1. Ba2Pd12Cd2BN (P-4m2): ML-r²SCAN modulus of rigidity (G) 37.5 GPa
2. C5NbTc4WZr4 (Pma2): ML-GGA-PBEsol modulus of rigidity (G) 139 GPa
3. Mg6Pd15Te10Zn4 (I4/mcm): ML-r²SCAN unscreened plasma frequency 2.42 eV
4. crystalline Nb3MoN4 on amorphous HfSiO4: ML-r²SCAN (remark: a learned potential made the glass) rigid work of separation 1.25 J/m2
5. AlHfNi4 (110) (F-43m): ML-r²SCAN work function 4.35 eV
6. ClCo2CrO4 (P1): ML-r²SCAN+U+rVV10 and HSE06 static εr 8.8
7. B15Na7O30SrY2 (R32): ML-r²SCAN hole eff. mass 4.8 m₀
8. Rb3S16Y8Zr3 (R3m): ML-GGA-PBEsol modulus of rigidity (G) 30.7 GPa
9. GaN3Y4 (P63/mmc): ML-r²SCAN modulus of rigidity (G) 85 GPa
10. Ca7MgSb16Zn16 (001) (C2/m): ML-r²SCAN ionisation energy 4.48 eV
11. S3TeZn4 (102) (I-42m): ML-r²SCAN+rVV10 surface energy per unit area 0.55 J/m2
12. Ta(110) on LiF(110) (rock salt structure): ML-r²SCAN+rVV10 with HSE06 band edges n-type Schottky barrier height 4.87 eV
13. CaMg2/O-terminated diamond(111) metal-semiconductor junction: ML-r²SCAN with HSE06 band edges (remark: this method failed a lab check) n-type Schottky barrier height 4.35 eV
14. MoMnCo2 (Fm-3m), Mo and Mn on each other's sites, charge: 0: ML-r²SCAN total energy change on exchanging the positions of two nearby atoms 0.22 eV
15. BaN2Ti (P4/nmm): ML-r²SCAN B0 113 GPa
16. Ge7O46Pb14Ru2SrZr7 (I4mm), V_O center: ML-DD-RSH-CAM (remark: further charges may be stable) E(0/+) - E_VBM 2.13 eV